# Output of a DFT surrogate for possibly hypothetical materials (not simulated directly)

- amorphous Sc47Si27Al20Y6 oxide: ML-r²SCAN (remark: a learned potential made the glass) per-atom formation energy -3.36 eV/atom